Rough figures, taken from calculations and perturbed at random.

Approximate r²SCAN+rVV10 with HSE06 band edges valence offset (film less substrate) for Fm-3m CeO2(110) on P-4m2 Ga2AsP(100) [zincblende (110)]: about -2.93 eV.
At the approximate r²SCAN+rVV10 with HSE06 band edges level, the valence offset (film less substrate) for a hexagonal InGaO3(0001)/rhombohedral ZnSnF6(01-12) junction is 2.0 eV.
Within the approximate r²SCAN+rVV10 with HSE06 band edges approximation, the valence offset (film less substrate) for a tetragonal AlInP2(112) [zincblende (110)]/trigonal SnSe2(0001) junction takes the value -0.1 eV.
Approximate r²SCAN+rVV10 with HSE06 band edges predicts the valence offset (film less substrate) for a hexagonal SrCuAs(10-12)/tetragonal Pb2ZrTiO6(100) [perovskite (110)] junction to be 2.40 eV.
Within approximate r²SCAN+rVV10 with HSE06 band edges, the valence offset (film less substrate) for a perovskite GdScO3(001)/cubic BAs(110) junction (remark: 4f levels left out) comes to about -4.27 eV.
Q: What is the approximate r²SCAN+rVV10 with HSE06 band edges valence offset (film less substrate) for Fm-3m LiF(100) on Pnma Sb2Se3(100)? A: -4.3 eV.
In this work, the valence offset (film less substrate) for a tetragonal CuAlSe2(101)/tetragonal GeO2(110) junction at the approximate r²SCAN+rVV10 with HSE06 band edges level is 3.2 eV.
Next is Fm-3m LaN(100) on P-4m2 AlInAs2(001) [zincblende (100)], where approximate r²SCAN+rVV10 with HSE06 band edges puts the valence offset (film less substrate) at -0.77 eV.
Checked the approximate r²SCAN+rVV10 with HSE06 band edges valence offset (film less substrate) for a hexagonal WS2(0001)/rhombohedral LaAlO3(0001) junction and got about 1.1 eV.
Approximate r²SCAN+rVV10 with HSE06 band edges valence offset (film less substrate) for R-3 MgTiO3(0001) on R-3c Ga2O3(0001): -1.46 eV.
The valence offset (film less substrate) that approximate r²SCAN+rVV10 with HSE06 band edges assigns to P3121 Te(10-10) on I4/mmm Sr4P2O(101) is about 0.56 eV.
